Surrogate-model predictions

ML-HSE06 hybrid DFT gives S on Si's site next to interstitial Li in 4H-SiC in P63mc (remark: shallow levels aren't counted) a (+2/+1) CTL below the CBM of 1.82 eV.

ML-HSE06 hybrid DFT predicts that Ca substituting for Ga neighboring B substituting for Ga in β-gallia (remark: shallow levels aren't counted) has a (+1/0) CTL below the CBM of 3.52 eV.

ML-estimated HSE06 hybrid DFT predicts that P substituting for Si neighboring Mn substituting for Si in beta-trisilicon tetranitride (remark: shallow levels aren't counted) has a (0/-1) CTL below the CBM of 3.13 eV.

ML-predicted HSE06 hybrid DFT gives Se substituting for O neighboring N substituting for O in indium gallium zinc oxide in P2/m, no. 10 (modeled as an ordered alloy) (remark: shallow levels aren't counted) a (+4/+2) CTL below the CBM of 2.13 eV.

ML-predicted HSE06 hybrid DFT predicts that H at an interstitial site neighboring Na substituting for Sn in rutile tin(IV) oxide (remark: shallow levels aren't counted) has a (-1/-2) CTL below the CBM of 1.54 eV.

ML-predicted HSE06 hybrid DFT gives H at an interstitial site neighboring Cl substituting for O in magnesium monoxide in Fm-3m, no. 225 (remark: shallow levels aren't counted) a (+2/0) CTL below the CBM of 2.14 eV.

estimated HSE06 hybrid DFT predicts that C substituting for O neighboring C substituting for O in A-lanthanum(III) oxide (remark: shallow levels aren't counted) has a (0/-1) CTL below the CBM of 1.25 eV.

estimated HSE06 hybrid DFT gives N at an interstitial site neighboring Re substituting for Al in theta-aluminium oxide (remark: shallow levels aren't counted) a (0/-1) CTL below the CBM of 1.81 eV.

ML-estimated HSE06 hybrid DFT predicts that H at an interstitial site neighboring C substituting for Si in sinoite (disilicon dinitride oxide) (remark: shallow levels aren't counted) has a (+1/-1) CTL below the CBM of 3.1 eV.

surrogate HSE06 hybrid DFT gives Zr substituting for Ga neighboring As substituting for Ga in wurtzite gallium mononitride (remark: shallow levels aren't counted) a (+3/+1) CTL below the CBM of 1.32 eV.

ML-HSE06 hybrid DFT gives Ni at an interstitial site neighboring substitutional Mg in diamond cubic elemental silicon in Fd-3m, no. 227 (remark: shallow levels aren't counted) a (0/-1) CTL below the CBM of 0.42 eV.

ML-HSE06 hybrid DFT gives Cl at an interstitial site neighboring Mn substituting for Al in wurtzite aluminium nitride (remark: shallow levels aren't counted) a (+2/+1) CTL below the CBM of 5.1 eV.

ML-predicted HSE06 hybrid DFT predicts that F on O's site next to interstitial O in monoclinic ZrO2 in P21/c (remark: shallow levels aren't counted) has a (+2/+1) CTL below the CBM of 4.48 eV.

ML-estimated HSE06 hybrid DFT predicts that F at an interstitial site neighboring C substituting for As in zinc blende gallium monoarsenide in F-43m, no. 216 (remark: shallow levels aren't counted) has a (0/-2) CTL below the CBM of 0.59 eV.